Values estimated by a neural network for real and hypothetical materials:

InAlAs (75% In)–ZnSSe (62.5% Se) heterointerface on a (001) ZnS0.1875Se0.8125 substrate | ML-HSE06 + SOC (remark: this method failed a lab check) | conduction band discontinuity ΔE_c (positive if higher in ZnS0.375Se0.625) 0.4 eV
CdTe/Hg0.125Cd0.875Te on MgTe(001) | ML-HSE06 + SOC (remark: this method failed a lab check) | conduction band discontinuity ΔE_c (positive if higher in Hg0.125Cd0.875Te) -0.2 eV